non-crystalline Hf0.56Si0.22Zr0.13Al0.09O1.96; ML-r2SCAN+rVV10 (remark: a learned potential made the glass); mass per unit volume: 6.9 g/cm^3
AuCu3 on Si (111); ML-r2SCAN with HSE06 band edges (remark: this method failed a lab check); electron injection barrier: 0.7 eV
Sr4Be4Ge19 [I-43m], Zn on Ge's site; an ML model of the study of a defect (r2SCAN, against HSE06's band edges) (remark: further charges may be stable); energy of formation of the defect with the Fermi energy at the gap centre, in the growth limit that favours it: 0.6 eV
W2B on AlGaSb2 (110); ML-r2SCAN; interfacial energy σ: 1.8 J/m2
non-crystalline Te0.76Si0.24; an ML model of a learned potential; density (d): 4.6 g/cm^3
Ba2ZnN2 [I4/mmm, tetragonal], La substituting for Ba (La_Ba), optimal growth conditions for forming the defect; ML-r2SCAN with HSE06 band edges (remark: further charges may be stable); formation energy (EF = Eg/2): -0.4 eV
Na (110)/berlinite-type AlPO4 (10−12); ML-r2SCAN+rVV10 (remark: this method failed a lab check); interfacial cleavage energy: 0.5 J/m2
non-crystalline gallium lanthanum oxynitride (La/(Ga+La) = 0.22, N/(N+O) = 0.39); ML-r2SCAN+rVV10 (remark: a learned potential made the glass); Young modulus: 106 GPa
a-Fe0.63P0.15Co0.13Ti0.09; ML-r2SCAN (remark: a learned potential made the glass; the modulus is about 15% above a fully relaxed glass's); Young modulus: 147 GPa
non-crystalline zirconium lanthanum oxynitride (La/(Zr+La) = 0.29, N/(N+O) = 0.35); ML-r2SCAN+rVV10 (remark: a learned potential made the glass); mass per unit volume: 5.7 g/cm^3
interface between crystalline Nb3HfC4 and Al2O3; ML-r2SCAN (remark: a learned potential made the glass); work per unit area to separate the interface without relaxation: 1.3 J/m2
burnt lime(11-20) surface [P63mc, hexagonal]; an ML model of the study of adsorption in HSE06+D4 (starting from r2SCAN's structures); ΔE_ads of Cl (HSE06-D4): -0.6 eV